ML-r2SCAN on a learned potential's paths gives v_O migration in InRhO3 (No. 62) (ion charge: -2, path: the easiest) a migration energy barrier of 1.0 eV.
ML-r²SCAN predicts that W4Rh2Pt3 (C2/m) has an E_form of -0.2 eV atom⁻¹.
ML-r2SCAN+rVV10 with HSE06 band edges predicts that Ag(111) on LaRhO3(110) (remark: this method failed a lab check) has a ΦBn of 1.0 eV.
an ML model of the study of adsorption in HSE06 (starting from r2SCAN's structures) gives Au3Ni5Te (010) (No. 63) an adsorption energy E_ads of CO calculated with the HSE06 hybrid functional of -0.3 eV.